Estimated by a model fitted to DFT

Crystal, Symmetry, Case, Theory, Result
monoclinic ordered Hf₀.₅Zr₀.₅O₂, "Pc, no. 7", "pair made of an interstitial nitrogen atom and a tantalum-on-hafnium substitution (Nᵢ–Ta_{Hf}), an ordered alloy", estimated HSE06, "binding energy of the complex (Ta_{Hf}[+] + Nᵢ[-] ⇌ (Ta_{Hf}–Nᵢ)[0], energy released on pairing) 0.45 eV"
zinc oxide (ZnO), -, pair made of an interstitial hydrogen atom and a lutetium-on-zinc substitution (Hᵢ–Lu_{Zn}), ML-HSE06, "binding energy of the complex (Lu_{Zn}[+] + Hᵢ[+] + 2 e⁻ ⇌ (Lu_{Zn}–Hᵢ)[0], energy released on pairing) -0.27 eV"